ML-r2SCAN with HSE06's shift gives non-crystalline B0.73Al0.1Hf0.1Si0.07Ox (remark: a learned potential made the glass; this method failed a lab check) a predicted Tauc gap of 6.76 eV.
ML-r2SCAN on a learned potential's paths gives Po hopping between interstitial positions in CsKZn4Po4 (space group P1, No. 1) (path: the easiest) a migration barrier of 0.28 eV.
ML-r2SCAN+rVV10 with HSE06 band edges predicts that an AlGaN2 (100) [wurtzite (11-20)]/hexagonal MoTe2 (0001) heterostructure, fit 2 has a valence offset (film less substrate) of -1.34 eV.
ML-r²SCAN predicts that MgCuGaF6 (space group C2, No. 5) has a mean electron mass of 0.57 electron masses.
ML-r2SCAN with hybrid band edges gives amorphous B2O3 on GaN (remark: a learned potential made the glass; this method failed a lab check) an electron barrier of 4.70 eV.
ML-r²SCAN gives the (210) face of PbPd2TiO5 (space group Pmma, No. 51) (from the bulk band edges) an ionization potential of 5.03 eV.
ML-r2SCAN+rVV10 with HSE06 band edges gives a CaZrO3 (100)/BaNb2O6 (010) heterostructure a valence offset (film less substrate) of 0.19 eV.
ML-r2SCAN with hybrid band edges gives the InGaAs2/amorphous Ti0.9Mg0.1O1.9 interface (remark: a learned potential made the glass; this method failed a lab check) an electron barrier of 1.49 eV.
ML-r²SCAN gives the (20-1) face of Zn8(NH2)3(OH)2Br11 (space group P1, No. 1) a surface energy of 0.16 J/m².
ML-HSEsol gives MgBeTe2 (space group I-42d) (remark: without LO-TO splitting) a top optical phonon of 452 cm⁻¹.
ML-r2SCAN, quasi-harmonic to first order predicts that ZnSn4Sb5 (space group R3m, No. 160) has a mean linear thermal expansion at 300 K by r2SCAN of 6.4 10⁻⁶/K.
ML-r²SCAN predicts that CdSe (10-10) covered by Ti3Pt has an interface energy of -0.09 J/m².
ML-r2SCAN+U and HSE06 predicts that La2V5CrMoO18 (space group P2_1/c, No. 14) has a static permittivity of 15.6.
ML-r²SCAN gives the Si–Fe exchange defect in gamma-iron disilicide (charge: 0) an energy to exchange two nearby atoms of 2.01 eV.
an ML model of the study of a defect (r2SCAN, against HSE06's band edges) predicts that Ge at an interstitial site in Rb6Sn14Pb5O38 (space group P1, No. 1) (remark: further charges may be stable) has a defect's formation energy in mid-gap, under the growth that favours it of 2.10 eV.
ML-r2SCAN+rVV10 predicts that non-crystalline Ge0.7Si0.15Ta0.15Ox (remark: a learned potential made the glass) has a density of 4.07 g/cm³.
ML-r2SCAN on a learned potential's paths predicts that Sr migration by the interstitial mechanism in Sr2InAlO5 (space group P63/mmc) (charge: 2, path: the easiest) has a migration barrier of 0.55 eV.
ML-r2SCAN+rVV10 with HSE06 band edges gives monolayer GeSe on Bi(0001) (remark: this method failed a lab check) an electron barrier of 0.96 eV.
ML-r2SCAN+rVV10 with HSE06 band edges predicts that the PdCoO2 (0001)/ZrSe2 (0001) contact, fit 2 (remark: this method failed a lab check) has an electron barrier of 0.10 eV.
ML-r2SCAN+rVV10 with HSE06 band edges gives a Sc2O3 (110)/hexagonal MoTe2 (0001) heterostructure a valence offset (film less substrate) of -1.54 eV.
ML-r²SCAN gives the (211) face of ZrIrCu (space group Imma, No. 74) a work function of 4.13 eV.
ML-r²SCAN gives Mn3PdRu (space group Pm-3m, No. 221) (remark: without LO-TO splitting) a top optical phonon of 258 cm⁻¹.
ML-r²SCAN gives Os4As3Te (space group Cmmm, No. 65) an energy of formation of 0.19 eV per atom.
ML-r2SCAN+rVV10 predicts that the (30-1) face of Sr2ZnAsN (space group P2_1/m, No. 11) has an ionization potential of 3.61 eV.
ML-r2SCAN+rVV10 gives the 1T-TaS2/monolayer MoS2 junction a unrelaxed work of separation of 0.31 J/m².
ML-HSE06 predicts that RbKCdBr4 (space group P2_1/m, No. 11) has a predicted band gap of 4.36 eV.
ML-r²SCAN gives Sc3InO6 (space group Cmc2_1, No. 36) (remark: without LO-TO splitting) a top optical phonon of 676 cm⁻¹.
ML-r2SCAN+rVV10 gives K2MgGeSe4 (space group C2/c, No. 15) a predicted band gap of 1.86 eV.
ML-r²SCAN gives Zn3In2O6 (space group Pmc2_1, No. 26) an electronic permittivity of 4.44.
ML-r²SCAN gives ZrZnSn (space group Pnma) a resistivity at 300 K of 32.9 μΩ cm.
ML-r²SCAN gives Rb3Y2Ag8B18Br3O34 (space group Pmn2_1, No. 31) a hole mass of 4.6 m_e.
ML-r2SCAN+rVV10 gives non-crystalline Hf0.4Si0.34La0.26Ox (remark: a learned potential made the glass) a formation energy of -3.51 eV/atom.